# Approximate values from a learned model for real and hypothetical materials

We ran ML-r2SCAN on Au2MnInS4 [I-4, tetragonal] (remark: without LO-TO splitting) and found that its highest zone-center phonon is 329 cm-1.